Approximate values from a learned model for possibly hypothetical materials:

1. Y2Ba2O5 in C2/m, Mg_Y: ML-r2SCAN with HSE06 band edges (remark: further charges may be stable) transition level above valence band (0/-1) 1.13 eV
2. Ga8InScN10 in R-3m, N_In: ML-HSE06 (remark: further charges may be stable) transition level above valence band (0/-1) 1.84 eV
3. MgCu2SiSe2S2 in Fmm2, V_Cu: ML-HSE06 (remark: further charges may be stable) transition level above valence band (0/-1) 0.11 eV
4. MgCu2GeSe3S in Cm, Li_Mg: ML-r2SCAN with HSE06 band edges (remark: further charges may be stable) transition level above valence band (0/-1) 0.06 eV
5. TiZn3O5 in Pc, H_i: ML-HSE06 (remark: further charges may be stable) transition level above valence band (0/-1) 3.75 eV
6. GaScAg2S4 in I-4, Fe_Sc: ML-r2SCAN with HSE06 band edges (remark: further charges may be stable) transition level above valence band (0/-1) 1.72 eV
7. Sc2CaS4 in Pnma, Li_Ca: ML-HSE06 (remark: further charges may be stable) transition level above valence band (0/-1) 0.02 eV
8. CoTl2GeS4 in Pc, V_Tl: ML-HSE06 (remark: further charges may be stable) transition level above valence band (0/-1) 0.29 eV
9. AlSb in P63mc, Mn_Al: ML-r2SCAN+rVV10 with HSE06 band edges (remark: further charges may be stable) transition level above valence band (0/-1) 0.16 eV
10. Li5AlO4 in Pbca, N on O's site: ML-r2SCAN with HSE06 band edges (remark: further charges may be stable) transition level above valence band (0/-1) 3.36 eV
11. TaAlO4 in P2/c, vanadium at an interstitial site: ML-DD-RSH-CAM (remark: further charges may be stable) transition level above valence band (0/-1) 4.71 eV
12. Th2AsON in P3m1, Th vacancy: ML-HSE06 (remark: further charges may be stable) transition level above valence band (0/-1) 0.39 eV